Estimated by a model fitted to DFT

* YCo₅(10-10)/tetragonal barium titanate (100) interface: ML-estimated r2SCAN+rVV10 (remark: this method failed a lab check: work of separation) work of interfacial separation 2.4 J m⁻²
* Nb₄N₅(100)/Th₂N₂Te(101) interface: ML-estimated r2SCAN+rVV10 (remark: this method failed a lab check: work of separation) work of interfacial separation 2 J m⁻²
* silver(111)/LaGa₂(10-12) interface: ML-estimated r2SCAN+rVV10 work of interfacial separation 1.7 J m⁻²
* cobalt aluminide (100)/PZT 50/50 (110) [perovskite (100)] interface: ML-estimated r2SCAN+rVV10 (remark: this method failed a lab check: work of separation) work of interfacial separation 3.8 J m⁻²
* molybdenum(110)/Ni₂In₃(10-10) interface: ML-estimated r2SCAN+rVV10 work of interfacial separation 3.4 J m⁻²
* titanium aluminide (001)/niobium ditelluride (10-1) interface: ML-estimated r2SCAN+rVV10 work of interfacial separation 2.1 J m⁻²
* I4/mcm Cr5B3(101) on I4/mmm TiH2(101): ML-estimated r2SCAN+rVV10 work of interfacial separation 3.9 J m⁻²
* Pd₄Se(001)/tungsten disilicide (001) interface: ML-estimated r2SCAN+rVV10 work of interfacial separation 4.5 J m⁻²
* Ru₂B₃(10-10)/molybdenum phosphide (0001) interface: ML-estimated r2SCAN+rVV10 work of interfacial separation 5.9 J m⁻²
* P-6m2 WC(10-11) on Fm-3m MgO(100): ML-estimated r2SCAN+rVV10 (remark: this method failed a lab check: work of separation) work of interfacial separation 1 J m⁻²
* Fm-3m PtIn2(111) on Fd-3m LiZn(111): ML-estimated r2SCAN+rVV10 work of interfacial separation 2 J m⁻²
* Hf₅Te₄(100)/platinum(100) interface: ML-estimated r2SCAN+rVV10 work of interfacial separation 3.3 J m⁻²
* osmium(0001)/fluorite-structured ceria(111): ML-estimated r2SCAN+rVV10 (remark: this method failed a lab check: a work of adhesion's change between two substrates) work of separation (WoS) 2.1 J m⁻²
* ZrPtGe(100)/LaGa₂(10-11) interface: ML-estimated r2SCAN+rVV10 work of interfacial separation 2.5 J m⁻²
* iridium(110)/cubic lanthanum oxide (110) interface: ML-estimated r2SCAN+rVV10 (remark: this method failed a lab check: work of separation) work of interfacial separation 2.3 J m⁻²
* tungsten diphosphide (010)/AuSn₄(010) interface: ML-estimated r2SCAN+rVV10 work of interfacial separation 0.9 J m⁻²
* titanium aluminide (101)/cadmium oxide (100) interface: ML-estimated r2SCAN+rVV10 (remark: this method failed a lab check: work of separation) work of interfacial separation 3.1 J m⁻²
* calcium pyroniobate (110)/SrZrN₂(10-14) interface: ML-estimated r2SCAN+rVV10 work of interfacial separation 1.3 J m⁻²
* I-42d CdSnAs2(110) on P-421m BaSe3(100): ML-estimated r2SCAN+rVV10 work of interfacial separation 0.6 J m⁻²
* FeCo(110)/CuAl(10-1) interface: ML-estimated r2SCAN+rVV10 work of interfacial separation 3.4 J m⁻²
* titanium trialuminide (101)/indium arsenide (110) interface: ML-estimated r2SCAN+rVV10 (remark: this method failed a lab check: work of separation) work of interfacial separation 2 J m⁻²
* scandium diboride (11-20)/Ni₃Ge(100) interface: ML-estimated r2SCAN+rVV10 work of interfacial separation 5.4 J m⁻²
* niobium(110)/B-terminated aluminium diboride-structured zirconium diboride (0001): ML-estimated r2SCAN+rVV10 (remark: this method has passed no lab check, and failed one on pairs that react) work of separation (WoS) 7 J m⁻²
* manganese titanate (0001)/neodymium nitride (100) interface: ML-estimated r2SCAN+rVV10 work of interfacial separation 1.7 J m⁻²